Rough figures, taken from calculations and perturbed at random.

Evaluating the migration barrier for 3D diffusion for Br_i migration in zinc-blende cadmium telluride (F-43m, -1 charge state) with approximate DFT-r2SCAN gives about 0.6 eV.
Based on approximate DFT-r2SCAN, the migration barrier for 3D diffusion for diffusion of the Ge_Si-V_Si complex in 3C-silicon carbide (F-43m, neutral, unpaired electrons: 2) is estimated at about 4.77 eV.
For the migration barrier for 3D diffusion of diffusion of the Ca_Zn-V_Zn complex in zinc-blende ZnSe (F-43m, -2 charge state) (remark: The r2SCAN search in 128 sites also met a path whose top is at only about 1.3 eV), approximate DFT-r2SCAN yields 1.5 eV.
The predicted migration barrier for 3D diffusion for S_i migration in 3C-silicon carbide (F-43m, neutral) (remark: r2SCAN's barrier changed by +0.32 eV from the smaller supercell to the larger, so it may not be converged in the cell's size), using approximate DFT-r2SCAN, is 0.97 eV.
For reference, the approximate DFT-r2SCAN barrier to migration in the [0 1 0] direction for F_i migration in ordered crystalline IGZO (P2/m, -1 charge state) is about 0.60 eV.
Approximate DFT-r2SCAN puts the migration barrier for 3D diffusion for H migration by the interstitial mechanism in AlAs (F-43m, zinc-blende, charge -1) at about 1.12 eV.
The barrier to migration in the [0 0 1] direction for Li_i migration in polar orthorhombic hafnia (Pca2_1, +1 charge state), according to approximate DFT-HSE06, is 1.5 eV.
Using approximate DFT-HSE06, we find that the 2D migration barrier in the (0 0 1) plane for Fe migration by the interstitial mechanism in WS2 (P63/mmc, bulk 2H, charge 0, unpaired electrons: 2) is about 0.48 eV.
Applied to Mo_i migration in rutile germania (P4_2/mnm, +2 charge state, unpaired electrons: 2), approximate DFT-r2SCAN gives the barrier to migration in the [0 0 1] direction as about 1.86 eV.
Note that the approximate DFT-HSE06 migration barrier for 3D diffusion for C_i migration in zinc-blende gallium arsenide (F-43m, neutral, unpaired electrons: 2) (remark: The search reached its limit of time before it had tried every likely hop, so a lower path is likelier than usual; If the spin changes on the way, to 0 unpaired electrons, the barrier in r2SCAN could be as low as 0.86 eV; If the spin changes on the way, to 0 unpaired electrons, the barrier in HSE06 could be as low as 0.87 eV) is about 1.11 eV.
